Estimates for ideal, clean interfaces

At the estimated r2SCAN+rVV10 level, tetragonal HfH<sub>2</sub>(101) on top of cubic HgPo(110) shows an interface separation energy of 1.7 J m-2.

According to estimated r2SCAN+rVV10, cubic Ir<sub>2</sub>P(100) on top of cubic Nb(110) has an interface separation energy of 6.7 J m-2.

According to estimated r2SCAN+rVV10, Ni(111) on C-ended W2C(110) (ζ-Fe2N structure) (remark: this method has passed no lab check, and failed one on pairs that react) has a work of interfacial separation per unit area of 3.5 J m-2.

At the estimated r2SCAN+rVV10 level, tetragonal Sn(100) on top of orthorhombic BaBr<sub>2</sub>(001) (remark: this method failed a lab check: work of separation) shows an interface separation energy of 0.4 J m-2.

According to estimated r2SCAN+rVV10, Pnma CaTiO3(001) on Pnma CaSnO3(001) has an interface separation energy of 3 J m-2.

According to estimated r2SCAN+rVV10, TaN(10-10) (P-6m2) on top of tetragonal Pr<sub>2</sub>O<sub>2</sub>Te(101) (remark: this method failed a lab check: work of separation) has an interface separation energy of 0.9 J m-2.

According to estimated r2SCAN+rVV10, orthorhombic HfSi(210) on top of hexagonal Nb<sub>5</sub>N<sub>6</sub>(10-10) has an interface separation energy of 3.3 J m-2.

According to estimated r2SCAN+rVV10, cubic Fe(100) on top of orthorhombic V<sub>3</sub>B<sub>4</sub>(001) has an interface separation energy of 4.8 J m-2.

According to estimated r2SCAN+rVV10, cubic NdCd(110) on top of tetragonal BaTiO<sub>3</sub>(100) (remark: this method failed a lab check: work of separation) has an interface separation energy of 2.4 J m-2.

At the estimated r2SCAN+rVV10 level, cubic ErNiSb(110) on top of cubic InAs(110) shows an interface separation energy of 1.8 J m-2.

At the estimated r2SCAN+rVV10 level, cubic HfW<sub>2</sub>(100) on top of tetragonal Nb<sub>3</sub>Si<sub>2</sub>(100) shows an interface separation energy of 4.8 J m-2.

At the estimated r2SCAN+rVV10 level, tetragonal Ni<sub>2</sub>B(211) on top of tetragonal PrOI(001) (remark: this method failed a lab check: work of separation) shows an interface separation energy of 0.4 J m-2.